Surrogate-model predictions

Crystal & Case & Method & Complex binding energy ((Mg$_{Hf}$–O$_{i}$)$^{4-}$ from Mg$_{Hf}^{2-}$ + O$_{i}^{2-}$, positive if bound) [eV] \\
\hline
monoclinic hafnium(IV) oxide & O–Mg complex (O$_{i}$–Mg$_{Hf}$) & surrogate HSE06 & -0.52 \\